According to ML-r2SCAN+U, Na3CaFe2P3O12 (C2/m, #12) (remark: without LO-TO splitting) has a maximum zone-center phonon frequency (no LO-TO splitting) of 1137 cm-1. At the ML-r2SCAN+U level, RhGe3S6 (P-1, #2) (remark: without LO-TO splitting) shows a maximum zone-center phonon frequency (no LO-TO splitting) of 406 cm-1. At the ML-r²SCAN level, Mg2SiB2O7 (P-42_1m, #113) (remark: without LO-TO splitting) shows a maximum zone-center phonon frequency (no LO-TO splitting) of 1190 cm-1. According to ML-r2SCANh, Zr3Sn2S8 (C2/m) (remark: without LO-TO splitting) has a maximum zone-center phonon frequency (no LO-TO splitting) of 334 cm-1.